ML estimates

Al<sub>6</sub>LaPtV<sub>5</sub>Zn<sub>2</sub> [P3<sub>1</sub>21, #152] | ML-r2SCAN | bulk resistivity times mean free path along the axis where the product is largest: 68 ×10⁻¹⁶ Ω m²
CaNbO<sub>6</sub>Ru [P4<sub>2</sub>nm, #102] | ML-r2SCAN | electron DOS mass m<sub>de</sub>: 3.4 m₀
DyNa<sub>2</sub>Te<sub>4</sub> [C2/m, #12] | ML-r2SCAN+rVV10 | interband ε<sub>2</sub> at 2 eV: 2.36
GaIr<sub>2</sub>Mn<sub>4</sub>Si [P-4m2, #115] | ML-r2SCAN | interband ε<sub>2</sub> at 1.5 eV: 22.7